The numbers that follow are not calculations or measurements: all are machine-learned estimates of what the specified method would give. Some random noise has been added.

The predicted relaxed separation work for W2C(111) (ζ-Fe2N structure) covered first with B impurities at 8.2e14 cm⁻² and then with Sn(100) (remark: not checked against measurements), using surrogate r2SCAN, is about 0.96 J/m2.
In the surrogate r2SCAN+rVV10 description of NiAl(110) deposited over C at an areal density of 6.1 nm^-2 on TaN(110) (rock salt structure) (remark: this method has passed no lab check, and failed one on pairs that react), the relaxed work of adhesion is 3.5 J/m2.
The surrogate r2SCAN result for the relaxed work of separation (impurity left on the energetically preferred surface) of B-ended CuAl2-type Ta2B(001) covered first with Ti at an areal density of 3.0 nm^-2 and then with K(110) (remark: not checked against measurements) is 0.7 J/m².
Density functional theory with surrogate r2SCAN+rVV10 puts the work of separation for Sn(100) bonded to Mo2N(101) (anti-anatase structure) with a sheet density of 1.2e15 Cl atoms per cm² in between (remark: this method has passed no lab check, and failed one on pairs that react) at about 0.8 J/m².
Our surrogate r2SCAN+rVV10 estimate of the work of separation after relaxation for the Ni(001)-on-ZrO2(101) (tetragonal zirconia structure) interface carrying a sheet density of 3.3e14 S atoms per cm² (remark: this method failed a lab check: a work of adhesion's change between two substrates) is 0.49 J/m2.
Applied to an overlayer of In(101) on B-ended aluminium diboride-type TaB2(0001) with 12.1 atoms of F per square nanometre at the buried interface (remark: not checked against measurements), surrogate r2SCAN gives the work of adhesion (energy per area to part the interface into relaxed surfaces, leaving the impurity where the energy is lower) as 0.12 J/m2.
For the separation energy per unit area (after relaxation, impurity kept on the side that minimizes the energy) for the TiN(001)/NbB(010) (CrB structure) boundary decorated with 7.2e14 B atoms per square centimetre (remark: not checked against measurements), the surrogate r2SCAN value is 1.4 J/m2.
Density functional theory with surrogate r2SCAN+rVV10 puts the relaxed separation energy per unit area for the Cr(110)/Ti-ended Ti5Si3(0001) (Mn5Si3 structure) interface with Si at a coverage of 2/3 ML (remark: this method has passed no lab check, and failed one on pairs that react) at 3.2 J/m².
Question: For the TiAl(101)/polar orthorhombic hafnia-type HfO2(210) stack with 6.1 C atoms per square nanometre between the layers (remark: this method failed a lab check: a work of adhesion's change between two substrates), what is the relaxed film-substrate work of separation in surrogate r2SCAN+rVV10? Answer: about 1.68 J/m².
With the surrogate r2SCAN+rVV10 functional, the work of separation after relaxation for V(110) bonded to fluorite-type PbF2(111) with 6.7 atoms/nm² of Cl in between (remark: this method failed a lab check: a work of adhesion's change between two substrates) works out to 0.8 J/m2.
Evaluating the relaxed work of separation for Pt(111) on Al2SiO5(101) (andalusite structure) with 5.3 atoms/nm² of Al where the two meet (remark: not checked against measurements) with surrogate r2SCAN gives 1.32 J/m².
[surrogate r2SCAN] The relaxed separation work for the Mo(110)/AlPO4(10-12) (berlinite structure) junction incorporating Al impurities at 8.9e14 cm⁻² (remark: not checked against measurements) is 1.2 J/m2.
Surrogate r2SCAN relaxed work of adhesion for Ag(001) deposited over an amount of C equivalent to 3/4 ML on SnO2(101) (rutile structure) (remark: not checked against measurements): 0.5 J/m².
Method: surrogate r2SCAN; property: relaxed film-substrate work of separation; structure: the Cu(111)/RhSi(001) (FeSi structure) interface with 11.5 atoms/nm² of F (remark: not checked against measurements); value: 0.28 J/m².
